Estimates for ideal, clean interfaces

Task: estimate the surrogate r2SCAN+rVV10 result for a film of Li2ZrF6(10-10) (P-31m) on RbLuSe2(10-14) (R-3m).
Answer: interface separation energy 0.25 J/m2

Task: estimate the surrogate r2SCAN+rVV10 result for a film of BaMoO3(100) (Pm-3m) on RbHoO2(0001) (R-3m) (remark: this method failed a lab check: work of separation).
Answer: interface separation energy 0.51 J/m2